# Output of a DFT surrogate for materials that may not exist

With ML-r2SCAN+rVV10, we obtain for a (100) slab of cubic magnesium monosulfide (Fm-3m, No. 225) an ionisation energy of 5.8 eV.

With ML-r2SCAN meta-GGA, we obtain for hexagonal Li2MoN2 (P63/mmc, No. 194) an average linear thermal expansivity at T = 300 K of 10 ×10⁻⁶ K⁻¹.